Approximate values from a learned model for real and hypothetical materials (not calculations)

* Bi4MnS7 (P-3m1): ML-r2SCAN+rVV10 hole effective mass mp* 1.4 m_0
* Rb2SeBr2F4 (I4/mmm, no. 139): ML-r2SCAN+rVV10 hole effective mass mp* 1.8 m_0